Estimates, from a fitted model

# ML-estimated Debye temperature θ_D [kelvin]; ML-estimated highest optical phonon frequency [cm⁻¹]
Cr5 P1 [P-3m1] 534 437
Nb3Ga0.33Sn0.67 260 232
Ba1 Bi2 S2 169 257
Fe3 Hf2 Si1 383 392
Ge2 O22 Tm3 Y9 467 751
Fe3 Nb1 405 282
Co4 Mn1 441 279
Ti2InGe2 382 321
Cr19 Cu9 Mn19 Ni34 Ru19 408 284
Ba3 Cd14 Rh6 Y2 200 203
V0.54Nb0.46 [Im-3m] 302 272
Pb2 Pt1 149 118
Al5 Fe2 576 428
PbB0.9As0.1 208 747
Ba0.42Ni4Sb1.77Sn10.23 253 209
Sr8Ga31.4Si14.6 [Pm-3n] 292 340
Mn4 Tm3 Zn4 272 233
Cr0.88Au4.12 181 170
PtAu2 202 154
O12 Pd1 Ru4 492 748
Er2InCu0.04Ni1.74 253 227
Fe1 Ga1 Pd2 272 213
Ce2 Ga1 Pd2 193 180
Nb20.4Ru5.68Rh0.02Ge3.9 410 292
Zr2.6Co2Sn0.4 319 242
Au3 Sb4 Tb3 231 187
Sc4.8Y1.2FeTe2 278 249
Mg2CuTe0.6W0.4O6 534 819
Y3MgGe 300 242
Fe0.867Co0.153Se 217 284
HoPt2Si2C 296 748
Ca4Pt5Ge5 [Cmcm] 257 257